Surrogate-model predictions

Crystal & Theory & Remark & Work of separation [J/m²] \\
\hline
Ibam Ba2ZnAs2(010) on Pm-3m TlBr(110) & ML-estimated r2SCAN+rVV10 & - & 0.66 \\
hexagonal Cr$_{2}$AlC(0001) with a C15 MgCu$_{2}$(111) overlayer & ML-estimated r2SCAN+rVV10 & - & 4.32 \\
cubic Rb$_{2}$O(111) with a monoclinic Pd$_{5}$B$_{2}$(100) overlayer & ML-estimated r2SCAN+rVV10 & this method failed a lab check: work of separation & 0.67 \\
cubic BaSnO$_{3}$(100) with a tetragonal Ta$_{2}$B(211) overlayer & ML-estimated r2SCAN+rVV10 & this method failed a lab check: work of separation & 3.04 \\
P42/mnm ZnSb2O6(100) on F-43m NdPdBi(100) & ML-estimated r2SCAN+rVV10 & - & 2.18 \\
tetragonal MoSi$_{2}$(110) with a hexagonal Sc$_{5}$Si$_{3}$(0001) overlayer & ML-estimated r2SCAN+rVV10 & - & 2.98 \\
hexagonal GaN(0001)B with a hexagonal Ti$_{2}$GaC(0001) overlayer & ML-estimated r2SCAN+rVV10 & this method failed a lab check: work of separation & 4.74 \\
Pm-3m LaPb3(100) on Pm-3m PrHg(110) & ML-estimated r2SCAN+rVV10 & - & 1.46 \\
Fm-3m Ni(110) on Fm-3m CaF2(111) & ML-estimated r2SCAN+rVV10 & this method failed a lab check: work of separation & 0.84 \\
cubic AlAs(110) with a CaCu5-type ThIr$_{5}$(10$\bar{1}$0) overlayer & ML-estimated r2SCAN+rVV10 & this method failed a lab check: work of separation & 2.68 \\
orthorhombic PtGe(011) with an AlB2-type YSi$_{2}$(11$\bar{2}$0) overlayer & ML-estimated r2SCAN+rVV10 & - & 1.67 \\
Pt3Sn(111) on IrO2(101) (rutile structure) & ML-estimated r2SCAN+rVV10 & this method has passed no lab check, and failed one on pairs that react & 2.2 \\
tetragonal BiOBr(001) with a hexagonal YGa$_{2}$(10$\bar{1}$1) overlayer & ML-estimated r2SCAN+rVV10 & this method failed a lab check: work of separation & 0.51 \\
orthorhombic ZrGe$_{2}$(021) with a monoclinic HfTe$_{3}$(001) overlayer & ML-estimated r2SCAN+rVV10 & - & 0.66 \\
cubic RbH(100) with a cubic V$_{3}$Si(100) overlayer & ML-estimated r2SCAN+rVV10 & this method failed a lab check: work of separation & 0.99 \\
hexagonal Sm(0001) with a hexagonal AuSn(0001) overlayer & ML-estimated r2SCAN+rVV10 & - & 3.09 \\